# Values estimated by a neural network (not calculations)

Cu3Ni3P2PtTh3 (C2/c, #15)
functional: ML-r²SCAN
elastic tensor component C44: 58.3 GPa

BaZn3O4 (P3121)
functional: ML-r²SCAN
frequency of the most intense IR-active phonon: 370 1/cm

calcium cobalt oxide (CaCo2O6) (C2/m, #12)
functional: ML-r²SCAN+U
splitting between the top valence band and the next same-spin band: 0.076 eV

VIr3Al (P-1)
functional: ML-r²SCAN
Fermi-level DOS including spin-orbit effects: 0.500 per eV per atom

La3Li8Na4Sb8Y (C2, #5)
functional: ML-r²SCAN
energy of formation including the spin-orbit interaction: -0.95 eV atom⁻¹

Ti6Ga3N2 (C2/m)
functional: ML-r²SCAN
elastic tensor component C11: 276 GPa

AlB2Ni8 (C2/m, #12)
functional: ML-r²SCAN
total solar absorptance of an opaque surface: 35.6 %

Au2Ga2LiNa3O24Ti8 (P21, #4)
functional: ML-HSE06
volume per atom: 11.5 Å^3/atom

SrPdPb (Pnma), neutral Pb vacancy, Pb-rich
functional: ML-r²SCAN
unrelaxed E_form: 2.10 eV

CuGa3Ir4LaSc2 (I-4m2, #119)
functional: ML-r²SCAN
reflectance at the dip minimum: 46.9 %

yttrium telluride (Y2Te) (I4/mmm, #139)
functional: ML-r²SCAN
volume-normalized absorption cross section of a small nanosphere in water (700–1350 nm): 7.81 μm²/μm³

cesium thallium antimonide (CsTlSb) (P-1, #2)
functional: ML-r²SCAN+rVV10
absorptive part ε2 of the interband dielectric function averaged from 800 to 2500 nm: 6.0